All results below come from a machine-learned surrogate that estimates what the named method would give; none is a calculation or measurement. Some random noise has been added.

According to estimated HSE06, the pair binding energy (neutral charge states, negative if unbound) for a defect pair in SiGe with vanadium substituting for Ge next to one vanadium atom in place of a host Ge atom equals 0.47 eV.
As for the nearest-neighbour configuration of substitutional Co and Bi on a host lattice site in Si, the neutral-pair binding energy (positive when the pair is more stable than its separate neutral parts) with estimated HSE06 comes out at 1.51 eV.
Checked the estimated HSE06 pair stabilization energy (energy saved by combining two neutral defects into a neutral complex) for the first-neighbour pair formed by substitutional Ni and a substitutional Ti atom in silicon and got about 1.1 eV.
With exchange and correlation described by estimated HSE06, the binding energy (separated minus paired, all defects neutral) for a single Y atom replacing Si as a nearest neighbour of interstitial Pt in silicon is about 2.59 eV.
The entry for the vacancy-centred In2S2V cluster in germanium records the estimated HSE06 total binding energy (fully separated minus clustered, neutral charge states throughout) as 6.4 eV.
Estimated neutral binding energy (referenced to the two isolated neutral defects, positive if pairing is favoured) for the Al_Ge substitutional defect adjacent to substitutional Re on the Si site in SiGe, ordered as zinc blende (the real alloy is random) (estimated HSE06): 0.33 eV.
Within estimated HSE06, the defect-pair binding energy for the first-neighbour pair formed by the Ni interstitial and Sn at a site normally held by Ge in Ge (Fd-3m) (remark: all defects neutral) comes to 0.7 eV.
Estimated HSE06 | the dopant-decorated vacancy TeCV in silicon | total neutral-cluster binding energy | 3.69 eV
The estimated HSE06 data give the total association energy (energy released when the vacancy and all dopants come together, all species neutral) for a vacancy whose nearest neighbours include two Be and two Se in Ge (Fd-3m) as 5.9 eV.
Method: estimated HSE06; property: overall binding energy; structure: the InP2V cluster in silicon (remark: all defects neutral); value: about 5.1 eV.
Estimated HSE06 | the first-neighbour pair formed by an interstitial Ti atom and a substitutional Mg atom in silicon | neutral complex binding energy | 2.2 eV
Our estimated HSE06 estimate of the cumulative binding energy for a monovacancy with one Sb and three Be substituted in its first shell in silicon (remark: all defects neutral) is 6.60 eV.
Result for the F_i defect adjacent to an interstitial vanadium atom in germanium, estimated HSE06 level, defect-pair binding energy (all species neutral, positive for attraction): about 1.2 eV.
Next is SiGe (F-43m) containing Mn substituting for Si and the Nb_Ge substitutional defect as nearest neighbours, where estimated HSE06 puts the pair binding strength (energy by which the neutral pair lies below its separate neutral constituents) at 2.7 eV.
Method: estimated HSE06; property: binding energy (drop in energy from two distant neutral defects to one neutral pair); structure: a single Cu interstitial as a nearest neighbour of substitutional Fe on the Ge site in germanium; value: 1.50 eV.
As for the 1NN complex of a single Pt interstitial with the Ni_Ge substitutional defect in Ge (Fd-3m) (remark: all defects neutral), the binding energy with estimated HSE06 comes out at about 1.1 eV.
In the estimated HSE06 description of a single Li interstitial with interstitial S as its nearest neighbour in silicon, the pair binding energy (neutral charge states, negative if unbound) is 0.68 eV.
Evaluating the binding energy (cost of moving the two defects far apart, all species neutral) for the S_Si substitutional defect as a nearest neighbour of Ba substituting for Si in SiGe, ordered as zinc blende (the real alloy is random) with estimated HSE06 gives 1.4 eV.
